YZnInTe3 (space group Cmcm) / ML-r2SCAN+rVV10 / hole eff. mass 0.43 m_e
melt-quenched amorphous Ta0.19Si0.23Te0.51Se0.07 / ML-r2SCAN with HSE06's shift (remark: a learned potential made the glass; this method failed a lab check) / estimated Tauc bandgap Eg 1.24 eV
rhombohedral Co3Te8 (space group R-3) / ML-r2SCAN+rVV10 / modulus of rigidity (G) 48.3 GPa
Ba3Ca2Ge2N6 (space group C2/c), (001) surface, from the bulk band edges / ML-r²SCAN / ionisation energy 2.02 eV
(110) tetragonal MnCrNbO6 surface (space group P42nm), from the bulk band edges / ML-r2SCAN+U / ionisation energy 7.02 eV
tetragonal Al2SiO4F2 (space group P42/mnm), fluorine self-interstitial / ML-HSE (remark: further charges may be stable) / (1+/0) charge transition level above the VBM 0.60 eV
monoclinic Ag2In8Ga (space group C2/m) / ML-r²SCAN / ħω_p 6.41 eV
Y2CuO4 (space group I4/mmm) / ML-r²SCAN / CBM effective mass 0.82 m_e
Ni3Sn4 (001) on cubic ZrO2 (111) / ML-r2SCAN+rVV10 with HSE06 band edges (remark: this method failed a lab check) / n-type SBH 1.24 eV
Ge0.90625Si0.09375/Ge0.8125Si0.1875 interface on Si0.25Ge0.75(001) / ML-HSE06+SOC (remark: this method failed a lab check) / conduction band offset Ec(Si0.1875Ge0.8125) − Ec(Si0.09375Ge0.90625) 0.00 eV
bcc W (110)/AlN (10-10) junction / ML-r2SCAN+rVV10 (remark: this method failed a lab check) / interface separation energy 2.87 J/m^2
tetragonal Ca5Sm2PaBi2Se7 (space group I4mm) / ML-r2SCAN+rVV10 (remark: 4f levels left out) / estimated band gap Eg 0.00 eV
trigonal DyCuSnSe4 (space group P3m1) / ML-r2SCANh (remark: without LO-TO splitting) / highest optical phonon frequency at Γ 238 cm-1
PtGe (space group Pnma), (101) surface / ML-r²SCAN / γ_surf 1.17 J/m^2
amorphous Si0.9Zn0.1O1.9 on GaN / ML-r2SCAN with hybrid band edges (remark: a learned potential made the glass; this method failed a lab check) / conduction band offset Ec(Si0.9Zn0.1O1.9) − Ec(GaN) 3.44 eV
cubic manganese (space group I-43m), isolated Al solute atom / ML-r²SCAN / heat of solution ΔH_sol from the pure element -0.81 eV